Machine-learning estimates, not calculations

formula & functional & remark & ideal work of separation [J m⁻²] \\
\hline
Ga(010) on a TiSi-terminated Ti$_5$Si$_3$(10$\bar{1}$1) (Mn5Si3 type) substrate & surrogate r2SCAN+rVV10 & this method has passed no lab check, and failed one on pairs that react & 2.8 \\
film of pyrite-type PdAs$_2$(110) on tetragonal Pr$_2$O$_2$Te(103) & surrogate r2SCAN+rVV10 & this method failed a lab check: work of separation & 0.9 \\
Cmcm NiB(010) on Imm2 Cu2SnTe3(010) & surrogate r2SCAN+rVV10 & - & 1.2 \\
film of hexagonal NdGa$_2$(10$\bar{1}$1) on rhombohedral Ti$_5$Al$_2$C$_3$(0001) & surrogate r2SCAN+rVV10 & - & 3.1 \\
Fm-3m Pt(100) on Pm-3m VRh3(110) & surrogate r2SCAN+rVV10 & - & 5.6 \\
I4/m Ta4N5(100) on P-62m CaAgAs(10-10) & surrogate r2SCAN+rVV10 & this method failed a lab check: work of separation & 2.3 \\
film of cubic Mo$_3$Si(111) on bcc Nb(110) & surrogate r2SCAN+rVV10 & - & 4.6 \\
film of hexagonal Nb$_5$N$_6$(0001) on hexagonal LaCu$_2$(10$\bar{1}$0) & surrogate r2SCAN+rVV10 & - & 2.6 \\
P4/mmm CuAu(101) on I41md TaAs(001) & surrogate r2SCAN+rVV10 & - & 3.7 \\
film of rhombohedral Ti$_5$Al$_2$C$_3$(0001) on rhombohedral TlBiTe$_2$(0001) & surrogate r2SCAN+rVV10 & this method failed a lab check: work of separation & 2.3 \\
film of cubic ScSb(100) on β′-TaRu(101) & surrogate r2SCAN+rVV10 & - & 2.4 \\
film of rhombohedral HgIn(11$\bar{2}$0) on tetragonal CoGa$_3$(111) & surrogate r2SCAN+rVV10 & - & 1.5 \\
film of hexagonal SrPd$_5$(10$\bar{1}$0) on hexagonal ZnO(10$\bar{1}$0) & surrogate r2SCAN+rVV10 & this method failed a lab check: work of separation & 1.9 \\
film of kagome CoSn(20$\bar{2}$1) on hexagonal ZrB$_2$(0001) & surrogate r2SCAN+rVV10 & - & 3.9 \\